Neural-network predictions for real and hypothetical materials (not calculations)

At the ML-r2SCAN level, C$_{9}$H$_{12}$P$_{4}$Se$_{3}$ in P$\bar{1}$ shows a r²SCAN energy gap without spin-orbit interaction of 2.33 eV.